Output of a DFT surrogate for known or invented materials

ML-r²SCAN run on Sr3(AsO4)2 (space group R-3m), (01-12) surface, from the bulk band edges finished: ionization potential = 6.73 eV
ML-r²SCAN+D4 run on LiGaGe2Se4 (space group P21/c) finished: E_f = -0.59 eV atom⁻¹
ML-r²SCAN run on Sc₂Fe₆Co₄Si₂Ge₆C (space group C2) finished: predicted bandgap energy = 0.00 eV
ML-r²SCAN+rVV10 with HSE06 band edges run on Fm-3m Cu(100) on C2/c Ba2ZnO3(010) (remark: this method failed a lab check) finished: n-type barrier height = 3.22 eV
ML-HSE06 + spin-orbit coupling run on ZnS₀.₁₂₅Se₀.₈₇₅/ZnS₀.₈₇₅Se₀.₁₂₅ heterojunction on ZnS₀.₈₇₅Se₀.₁₂₅(001) (remark: this method failed a lab check) finished: conduction-band offset (ZnS₀.₈₇₅Se₀.₁₂₅ minus ZnS₀.₁₂₅Se₀.₈₇₅) = 0.12 eV
ML-HSE run on ThTeSe₄ (space group C2/m) finished: high-frequency dielectric constant = 9.7
ML-r²SCAN with HSE06 band edges run on ZrB12 on GaAs(110) (remark: this method failed a lab check) finished: n-type barrier height = 0.39 eV
ML-r²SCAN run on YPd2Ga (space group Fm-3m), (110) surface finished: WF = 3.38 eV
ML-r²SCAN with HSE06 band edges run on Ta₉PS₂₅ (space group I4̄), point defect P_Ta (remark: further charges may be stable) finished: (-/0) level relative to the valence band maximum = 1.27 eV
ML-r²SCAN run on ScAgGe (space group Pnma), (101) surface finished: CO adsorption energy (r2SCAN) = -1.50 eV
ML-r²SCAN with HSE06's shift run on amorphous Hf86Al11Ge3 oxide (remark: a learned potential made the glass; this method failed a lab check) finished: predicted Tauc band gap = 5.47 eV
ML-r²SCAN run on amorphous arsenic-antimony-tellurium-selenium (18 at.% As, 30 at.% Sb, 30 at.% Te and 22 at.% Se) (remark: a learned potential made the glass) finished: static relative permittivity = 33.1
ML-r²SCAN+rVV10 run on Ti₂CCl₂/BiOBr monolayer finished: unrelaxed interfacial cleavage energy = 0.23 J/m²
ML-r²SCAN run on a-ZrO₂ with a crystalline Ta₃AlC₄ metal gate, interfacial oxygen 4.5 nm⁻² (remark: a learned potential made the glass; this method failed a lab check) finished: effective work function (EWF) = 3.76 eV
ML-r²SCAN with hybrid band edges run on a-Dy₀.₆Y₀.₄O₁.₅/GaN insulator-semiconductor interface (remark: a learned potential made the glass; this method failed a lab check; 4f levels left out) finished: electron tunneling barrier = 1.28 eV
ML-r²SCAN run on NaNbN₂ (space group C2/c) finished: high-frequency dielectric constant = 7.89
an ML model of a learned potential run on amorphous Si₂₄.₆Y₇.₆Ti₂.₄O₆₅.₄ finished: density ρ = 2.88 g/cc
ML-r²SCAN run on a-Al₂O₃ with a Pt₃Sr metal gate (remark: a learned potential made the glass) finished: work of separation with slabs frozen at the interface geometry = 1.54 J/m²
ML-r²SCAN, quasi-harmonic to first order run on Th₃Cu₃Be₂Si (space group P6̄2m) finished: αV/3 at 300 K (r2SCAN) = 11.2 ×10⁻⁶ K⁻¹
ML-DFT-LDA run on ScPdSn (space group F4̄3m) finished: modulus of rigidity (G) = 33.6 GPa
ML-r²SCAN run on BeHf₆Br₁₂ (space group R3̄) finished: high-frequency dielectric constant = 5.66
ML-r²SCAN+rVV10 run on Al(001) on YB2(10−11) (aluminium diboride structure) (remark: this method failed a lab check) finished: W_sep = 2.38 J/m²
ML-r²SCAN run on CaMgZn₂B₂S₇ (space group Pnnm) finished: high-frequency dielectric constant = 4.82
ML-r²SCAN+rVV10 run on Sc₃Ta₃IrF₂₇ (space group Cmce) finished: E_f = -3.53 eV atom⁻¹